Within ML-r²SCAN+rVV10, Pm-3m K3OI(110) on P-1 HfZrO4(001) [baddeleyite (001)] (remark: this method failed a lab check) is found to have a work of separation (WoS) of 0.5 J/m².
Within ML-r²SCAN+rVV10 with HSE06 band edges, WSe2(0001) deposited on RbPrSe2(0001) (remark: 4f levels left out) is found to have a barrier height for holes going from WSe2 to RbPrSe2 of -1.0 eV.
Within ML-r²SCAN, quasi-harmonic to first order, Ca3Ti7Be2 (R-3m) is found to have a direction-averaged linear expansion coefficient α_L(300 K) computed with the r2SCAN functional of 11 ×10⁻⁶ K⁻¹.
YGaxSc1−xO3 (x = 0.25)/BaZrxGe1−xO3 (x = 0.5), strained to BaSnO3 (001) was studied in an ML model of a dielectric-dependent hybrid+SOC (remark: this method failed a lab check), where its barrier height for holes going from YGa0.25Sc0.75O3 to BaZr0.5Ge0.5O3 equals 0.2 eV.
A P_{Ge} center in chalcopyrite BeGeP2 was studied in ML-HSE (remark: further charges may be stable), where its (+1/0) defect level above the top of the valence band equals 1.5 eV.
A neutral V_{H} center in MgMo2N4H2 (P-3m1, #164) (H-rich regime) was studied in ML-r²SCAN, where its E_form equals 1.0 eV.
Within ML-HSE06+SOC, Al0.25Ga0.75As0.25Sb0.75/InxAl1−xSb (x = 0.4375), strained to GaSb (001) (remark: this method failed a lab check) is found to have a barrier height for electrons going from Al0.25Ga0.75As0.25Sb0.75 to In0.4375Al0.5625Sb of 0.5 eV.
ScInS3(100) (I4_1md, #109) (from the bulk band edges) was studied in ML-HSE, where its IP equals 6.5 eV.
Ca4SnTe5 (I4/mmm, #139) was studied in ML-r²SCAN+rVV10, where its electron effective mass equals 0.17 m_0.
Within ML-r²SCAN+rVV10, ordered Sn0.5Ge0.5Se2 (Pmn2_1, #31) is found to have a lattice contribution to the thermal conductivity at 300 K (directional average, single isotope per element, r2SCAN + BTE) of 4 W m-1 K-1.
The (110) surface of Rb2AgBiCl6 (Fm-3m) was studied in an ML model of the study of adsorption in HSE06+D4 (starting from r²SCAN's structures), where its adsorption energy E_ads of HCOO calculated using HSE06 with the D4 dispersion correction equals -0.3 eV.
FeAg3C8S2N11 (P21) was studied in ML-r²SCAN+rVV10 and HSE06, where its ε_inf equals 3.2.
The (010) surface of CaTa3Cd2Ni3Pd3Pt4 (Cm) was studied in ML-r²SCAN, where its work function equals 4.1 eV.
Within ML-GGA-PBEsol, Hf3B2(110) (P4/mbm, #127) is found to have a specific surface energy of 2.6 J/m².
Within ML-r²SCAN, Ir3Al13Sb16 (P2/m, #10) is found to have a formation energy from the elements of -0.3 eV/atom.
Within ML-r²SCAN+rVV10 with HSE06 band edges, Ba2ZrS4(001) deposited on CuGaSe2(110) is found to have a barrier height for holes going from Ba2ZrS4 to CuGaSe2 of -1.0 eV.